Wherever a method is named below, the value is a machine-learned estimate of what it would give, not a calculation or measurement. Some random noise has been added.

Method: surrogate HSE06; property: interstitial binding energy (relative to the existing neutral cluster and a distant neutral interstitial, positive if bound); structure: the Fe_i defect trapped by the P4V cluster in Ge (Fd-3m); value: 3.90 eV.
System: an interface holding 2/3 ML of C between W(110) and rock salt-type TiC(001) (remark: this method has passed no lab check, and failed one on pairs that react); functional: surrogate r2SCAN+rVV10; impurity-modified work of separation: about 3.7 J/m2.
The table lists the surrogate HSE06 binding energy for a defect pair in rutile GeO2 with a single H interstitial next to interstitial Li (remark: all defects neutral) as about 1.2 eV.
Based on surrogate HSE06, the association energy (energy released on pairing, with all species neutral) for one Si atom in place of a host Y atom as a nearest neighbour of the Mo_Y substitutional defect in Y2O3 is estimated at about -0.51 eV.
The table lists the surrogate HSE06 pair dissociation energy (energy needed to split the neutral pair into isolated neutral defects) for rutile SnO2 with In substituting for Sn sitting right next to Hf at an interstitial site as 3.6 eV.
Within surrogate r2SCAN+rVV10, the work of separation (relaxed, with the impurity staying on whichever surface gives the lower energy) for the Rh(111)/β-gallia-type Ga2O3(100) interface after the addition of 8.5 N atoms per square nanometre (remark: this method failed a lab check: a work of adhesion's change between two substrates) comes to about 0.6 J/m2.
In surrogate HSE06, the interstitial detachment energy (cost of moving the added interstitial far from the cluster, all species neutral) associated with the Bi2V cluster in Ge after capturing an interstitial Mn atom is 2.25 eV.
The surrogate HSE06 binding energy (neutral pair relative to its separate neutral parts, positive if bound) for a pair of adjacent defects in SiGe, ordered as zinc blende (the real alloy is random) comprising substitutional B on the Si site and Cu substituting for Ge is about 0.4 eV.
For a substitutional Se atom at the interface between Ba and Si(001) (remark: an idealized interface), we find the surrogate r2SCAN interface segregation energy (lowest-energy interface site minus semiconductor bulk site) to be about -2.3 eV.
Result for a single As atom replacing Be adjacent to the Be monovacancy in wurtzite BeO (remark: all defects neutral), surrogate HSE06 level, binding energy: 8.1 eV.
Here the work of separation after relaxation for WSi2(001) (molybdenum disilicide structure) coated with Ga(010), with F at an areal density of 3.2 nm^-2 at the boundary (remark: not checked against measurements) is given by surrogate r2SCAN as 0.9 J/m².
With the surrogate HSE06 functional, the pair binding energy (neutral charge states, negative if unbound) for interstitial Ru paired with H at an interstitial site at nearest-neighbour distance in Cu2O (Pn-3m) works out to about 1.91 eV.
Evaluating the pair binding energy (energy of the isolated neutral defects minus that of the neutral pair) for a pair of adjacent defects in cubic BN comprising Co occupying one B site and Si occupying one N site with surrogate HSE06 gives 2.4 eV.
Estimated relaxed film-substrate work of separation for Zn(0001) bonded to orthorhombic perovskite-type LaScO3(100) with 4.4 atoms/nm² of B in between (remark: this method failed a lab check: a work of adhesion's change between two substrates) (surrogate r2SCAN+rVV10): 1.27 J/m2.
Checked the surrogate HSE06 neutral-state binding energy for the Mo_Ge substitutional defect adjacent to one Cu atom in an interstitial position in germanium and got 2.5 eV.
The surrogate HSE06 result for the pair dissociation energy (energy needed to split the neutral pair into isolated neutral defects) of the Mn_i defect immediately neighbouring interstitial Ta in germanium is 1.86 eV.
Going by surrogate HSE06, the binding energy (cost of moving the two defects far apart, all species neutral) for Ni occupying one In site paired with interstitial Ni at nearest-neighbour distance in bixbyite In2O3 should be 1.3 eV.
